Within ML-r2SCAN+rVV10, Cmce BaSiN2(010) on P3121 BeF2(10-11) (remark: this method failed a lab check) is found to have a separation work of 0.64 J/m2.
P63/mmc Ti3SiC2(0001) on Pnma LaAsTe(001) was studied in ML-r2SCAN+rVV10 (remark: this method failed a lab check), where its separation work equals 2.53 J/m2.